Ta(110) on KMgF3(110) (cubic perovskite structure); ML-r2SCAN+rVV10 with HSE06 band edges; Ec − EF at the interface 2.87 eV
a-Ge₀.₃₁Se₀.₅₃S₀.₁₆; ML-r2SCAN+rVV10 (remark: a learned potential made the glass); E 14.5 GPa
orthorhombic H₂₇C₁₆BrO₄ (#59), oxygen-site nitrogen (NO), at the defect's most favorable μ limit; ML-r2SCAN with HSE06 band edges (remark: further charges may be stable); E_form (EF at midgap) 2.08 eV
PdRh5Ag4 (P4/mmm); ML-DFT (r2SCAN); ΔHf 0.15 eV per atom
amorphous Fe44Al21Co18Nb17; ML-DFT (r2SCAN) (remark: a learned potential made the glass; the modulus is about 15% above a fully relaxed glass's); E 142 GPa
Mg6AsPN2 (Imm2), C on As's site; an ML model of the study of a defect (r2SCAN+rVV10, against HSE06's band edges) (remark: further charges may be stable); defect formation energy E_f (EF at midgap, most favorable chemical potentials) 1.97 eV
a-Ge₀.₀₇Sb₀.₀₆Se₀.₄₃S₀.₄₄; ML-r2SCAN+D3 (remark: a learned potential made the glass); predicted bandgap energy with band tails omitted 1.76 eV
Na2V3CdPO12 (P4/nbm); ML-DFT (r2SCAN); mh 4.5 m₀
a-Ta₀.₆₅Ba₀.₂₈Ti₀.₀₇O₂.₀₄₅; ML-r2SCAN+rVV10 (remark: a learned potential made the glass); gravimetric density 6.86 g/cm3
triclinic K₅Cu₃O₄ (#2); ML-r2SCAN+U; mh 17.2 m₀
tetragonal RbSbOF₄ (#83), (100) face; ML-r2SCAN+rVV10; ionization energy 8.02 eV
hexagonal Zn₂S₃O₈ (#186), temp. 300 K; ML-r2SCAN+U; isotopically pure κph 1.69 W/(m·K)